Estimates, from a fitted model

# ML-estimated band gap [eV]; ML-estimated bulk modulus [GPa]; ML-estimated high-frequency permittivity
CdSn0.05Pd2.95O4 is 0.38 200 11.1
SnPdS3 (space group C2/m, No. 12) is 1.59 30 8.4
K2HfC4Cl2N4 is 4.98 17 2.71
Y3LuS6 is 2.39 76 6.1
NaAsPdSe2S2 is 1.52 22 6.9
CsYTiO4 is 4.23 75 3.66
Al4GePb4S12 (space group P-42_1c, No. 114) is 2.39 33 6.5
Ba2As1.3Bi0.7S5 is 1.69 34 6.6
CsPb0.75Sn0.25CO3F is 3.95 37 3.16
PtSI is 1.26 32 9.7
BSbS4 is 2.38 18 5.9
Ge0.75Ni0.25O (space group Fm-3m, No. 225) is 2.25 60 5.6
Sm8H12Br2O is 1.68 61 5.7
NdHSeO5 is 4.86 75 3.28
GaN0.9997C0.0003 is 3.37 210 5.1
Cs2Mn2S3O12 (space group P2_12_12_1, No. 19) is 5.53 33 2.56
VP3S7 is 1.74 15 5.6
Al0.2CuSb0.8S2 is 1.44 51 10.1
Al1.98Gd0.02Te3 is 1.92 27 6.9
EuGa12O19 is 4.30 190 3.69
K3ClO5 is 6.08 25 2.21
Tl0.66B1.34Se2.73S0.27 (space group Pnma, No. 62) is 1.79 23 6.4
Ba1.7464Sr0.0176H2.529I is 3.09 26 4.35
LaGeS4Cu is 2.54 51 6.6
AgHgPbSe3 is 0.96 38 11.1
NaSc0.85Nd0.15Cl4 is 4.96 19 2.79
PRu0.25Rh0.75S is 1.29 170 14.5
PrIn2.97Al0.03S6 is 1.16 68 7.7
Zn2FeInO5 (space group P63/mmc) is 2.21 170 4.38
La1.96Pr0.04V2IO9 is 3.47 90 4.17
Sb0.5As1.5Ir is 0.92 170 18.7
Cu1.7Ag0.3ZnSnSe4 is 1.00 59 8.8